# Machine-learning estimates

Calculations on K2TiTe3 (space group Cmc21) with ML-r2SCAN and r2SCAN+rVV10 yield an ε_∞ of 6.50.

With ML-HSE06 + spin-orbit coupling, we obtain for the junction between Ge and In0.375Al0.625As0.125P0.875 on In0.25Ga0.75As(001) (remark: this method failed a lab check) a barrier height for electrons going from Ge to In0.375Al0.625As0.125P0.875 of 0.19 eV.

With ML-r2SCAN+rVV10, we obtain for AlOI (space group Pca21) a formation energy of -2.10 eV/atom.

Calculations on Zn2In2Ga (space group P4/mbm) with ML-r2SCAN yield an ω_p of 8.53 eV.

With ML-r2SCAN+D3, we obtain for amorphous Al10As6Te61Se23 (remark: a learned potential made the glass) a formation energy E_f of -0.07 eV/atom.

Calculations on the junction between In0.0625Al0.4375Ga0.5N and In0.125Al0.75Ga0.125N on GaN(0001) with ML-HSE06 + spin-orbit coupling (remark: this method failed a lab check) yield a barrier height for holes going from In0.0625Al0.4375Ga0.5N to In0.125Al0.75Ga0.125N of 0.12 eV.

Calculations on SrH4P2O8 (space group P2) with ML-HSE06 yield an ε_∞ of 2.37.

Calculations on Pb3CdZn2O6(OH)6 (space group Pnc2) with ML-r2SCAN+rVV10 yield an estimated E_g of 0.52 eV.

Calculations on H substituting for Se (H_Se) in Cu6TaNbSe8 (space group F-43m) with ML-HSE06 (remark: further charges may be stable) yield an ε(+/0) − E_v of 0.96 eV.

With ML-r2SCAN, we obtain for Mg6V2PN9 (space group P21) a formation energy of -1.10 eV/atom.

Calculations on YPO4(100)/BaSnO3(100) with ML-r2SCAN+rVV10 with HSE06 band edges yield a barrier height for holes going from YPO4 to BaSnO3 of -0.78 eV.

Calculations on amorphous Mo79Zn21 with ML-r2SCAN (remark: a learned potential made the glass; the modulus is about 15% above a fully relaxed glass's) yield an elastic modulus of 157 GPa.

With ML-r2SCAN, we obtain for the interface between WTl and a-ZrO2 (remark: a learned potential made the glass; this method failed a lab check) an effective work function of 4.06 eV.

With ML-r2SCAN+D3, we obtain for amorphous Si52Se26Te17Ga5 (remark: a learned potential made the glass) a formation energy E_f of -0.16 eV/atom.

With ML-r2SCAN, we obtain for TbTh31Zn6Cr27Fe3 (space group P4/mmm) a formation energy of 0.07 eV/atom.

With ML-r2SCAN+rVV10, we obtain for the (021) surface of NaInTeSe (space group Cc) a specific surface energy of 0.43 J m-2.